Q: What does ML-DFT-r2SCAN give for HfRu on c-BN(001)?
A: The areal energy density of the interface is 3.4 J/m².

Q: What does ML-DFT-r2SCAN give for NiZn on CdTe(001)?
A: The areal energy density of the interface is 0.9 J/m².

Q: What does ML-DFT-r2SCAN give for the Zr₆FeAl₂–Si(111) interface?
A: The areal energy density of the interface is -0.3 J/m².

Task: estimate the ML-DFT-r2SCAN result for the ZrCr₂–AlN(000-1) interface.
Answer: areal energy density of the interface 1.7 J/m²

Task: estimate the ML-DFT-r2SCAN result for the PdSn₃–3C-SiC(110) interface.
Answer: areal energy density of the interface 2.0 J/m²

Q: What does ML-DFT-r2SCAN give for Cu2As on GaSb(110)?
A: The areal energy density of the interface is 0.4 J/m².

Q: What does ML-DFT-r2SCAN give for the ZrGe–Ga₂AsSb(001) interface?
A: The areal energy density of the interface is 0.5 J/m².

Q: What does ML-DFT-r2SCAN give for the NbCr₂–GaSb(110) interface?
A: The areal energy density of the interface is 0.8 J/m².

Q: What does ML-DFT-r2SCAN give for the TaS₂–c-BN(001) interface?
A: The areal energy density of the interface is 2.9 J/m².

Task: estimate the ML-DFT-r2SCAN result for the RhGe–F-terminated diamond(110) interface.
Answer: areal energy density of the interface -3.4 J/m²

Task: estimate the ML-DFT-r2SCAN result for the Au₂Ga–Si(110) interface, with segregated B.
Answer: areal energy density of the interface 0.7 J/m²

Task: estimate the ML-DFT-r2SCAN result for PdGa5 on c-BN(110).
Answer: areal energy density of the interface 3.4 J/m²

Q: What does ML-DFT-r2SCAN give for the Ti₂Ga₃–AlGaN₂(000-1) interface?
A: The areal energy density of the interface is 0.5 J/m².

Q: What does ML-DFT-r2SCAN give for the ReO₃–AlGaN₂(10-10) interface?
A: The areal energy density of the interface is -1.1 J/m².

Q: What does ML-DFT-r2SCAN give for Ni2Ge on diamond(111)?
A: The areal energy density of the interface is 3.4 J/m².

Q: What does ML-DFT-r2SCAN give for the RhPb₂–InGaP₂(001) interface?
A: The areal energy density of the interface is 0.5 J/m².

Task: estimate the ML-DFT-r2SCAN result for the VGe₂–AlGaAs₂(001) interface.
Answer: areal energy density of the interface 1.1 J/m²

Q: What does ML-DFT-r2SCAN give for PtAl2 on diamond(111)?
A: The areal energy density of the interface is 3.4 J/m².

Q: What does ML-DFT-r2SCAN give for the ZrCr₂–Si(001) interface, with segregated Te?
A: The areal energy density of the interface is 0.1 J/m².

Q: What does ML-DFT-r2SCAN give for the VRh–InAlP₂(001) interface?
A: The areal energy density of the interface is 0.0 J/m².

Task: estimate the ML-DFT-r2SCAN result for the PtSn₂–H-terminated diamond(110) interface.
Answer: areal energy density of the interface -0.2 J/m²

Q: What does ML-DFT-r2SCAN give for the ScNi–ZnSe(001) interface?
A: The areal energy density of the interface is -0.7 J/m².

Task: estimate the ML-DFT-r2SCAN result for the VRh–Si(111) interface.
Answer: areal energy density of the interface -0.8 J/m²

Q: What does ML-DFT-r2SCAN give for the ScCo–Ga₂AsSb(001) interface?
A: The areal energy density of the interface is 0.0 J/m².

Q: What does ML-DFT-r2SCAN give for the Pd₃Sn–ZnS(001) interface?
A: The areal energy density of the interface is 1.2 J/m².

Q: What does ML-DFT-r2SCAN give for the Zr₅Ge₃–ZnS(001) interface?
A: The areal energy density of the interface is -0.1 J/m².

Task: estimate the ML-DFT-r2SCAN result for the Zr₅Pb₃–BAs(001) interface.
Answer: areal energy density of the interface 0.1 J/m²

Task: estimate the ML-DFT-r2SCAN result for the Y₂C–AlGaN₂(0001) interface.
Answer: areal energy density of the interface -1.0 J/m²

Q: What does ML-DFT-r2SCAN give for the TiNi₂Ga–SiGe(001) interface?
A: The areal energy density of the interface is 0.6 J/m².

Q: What does ML-DFT-r2SCAN give for the Y–6H-SiC(0001) interface?
A: The areal energy density of the interface is 0.6 J/m².

Q: What does ML-DFT-r2SCAN give for the Hf–AlGaAs₂(110) interface?
A: The areal energy density of the interface is -0.3 J/m².

Q: What does ML-DFT-r2SCAN give for the Nb–N-terminated diamond(110) interface?
A: The areal energy density of the interface is 4.2 J/m².